Approximate values from a learned model (not first-principles results)

ML-r2SCAN run on PdGa2Al (Cmcm) finished: cohesive energy per atom = 3.71 eV atom⁻¹
ML-r2SCAN+rVV10 run on monoclinic C11H12Cl4CuN2 (C2/c, monoclinic) finished: cohesive energy per atom = 4.63 eV atom⁻¹
ML-r2SCAN run on monoclinic Fe4Zr2Ge3C3 (C2/c, monoclinic) finished: cohesive energy per atom = 5.59 eV atom⁻¹
ML-r2SCAN run on trigonal CsMgAlH6 (P312, trigonal) finished: cohesive energy per atom = 2.48 eV atom⁻¹